Surrogate-model predictions for real and hypothetical materials

compound, theory, remark, W_sep [J/m2]
face-centered cubic Au(100)/cubic GaP(110) interface, ML-r²SCAN+rVV10, this method failed a lab check, 1.47
monoclinic MoO2(100)/hexagonal Sm(0001) interface, ML-r²SCAN+rVV10, this method failed a lab check, 3.13